Estimates for ideal, clean interfaces

crystal & method & remark & work of separation W$_{sep}$ [J/m^2] \\
\hline
cubic InP(110)/orthorhombic LaInO$_{3}$(100) & surrogate r2SCAN+rVV10 & - & 1.31 \\
rhombohedral MgCN$_{2}$(01-12)/orthorhombic BaBr$_{2}$(100) & surrogate r2SCAN+rVV10 & - & 0.52 \\
hexagonal YB$_{2}$(10-10)/SnSe(100) [Pnma] & surrogate r2SCAN+rVV10 & this method failed a lab check: work of separation & 1.86 \\
P4/nmm BaHCl(001) on P-4m2 AlInAs2(100) [zincblende (110)] & surrogate r2SCAN+rVV10 & - & 0.24 \\
cubic VTc(111)/tetragonal Ba$_{2}$ZrS$_{4}$(001) & surrogate r2SCAN+rVV10 & this method failed a lab check: work of separation & 1.74 \\
orthorhombic Cd$_{2}$GeAs$_{4}$(001)/hexagonal CdSe(11-20) & surrogate r2SCAN+rVV10 & - & 0.44 \\
cubic ScAl$_{3}$(110)/cubic ZnAl$_{2}$O$_{4}$(110) & surrogate r2SCAN+rVV10 & this method failed a lab check: work of separation & 2.04 \\
orthorhombic HfGe$_{2}$(010)/cubic ScF$_{3}$(100) & surrogate r2SCAN+rVV10 & this method failed a lab check: work of separation & 0.87 \\